Estimates for ideal, clean interfaces

{"formula": "Ni (100) (Fm3̄m) on Nb₆C₅ (111̄) (C2/m)", "xc": "estimated r2SCAN+rVV10", "work of separation [J/m²]": 3.58}